Properties predicted by machine learning for known or invented materials.

ML-r2SCAN gives V3CrRu4 (space group Pmmm) an ε_2 at 3 eV excluding the intraband (Drude) term of 33.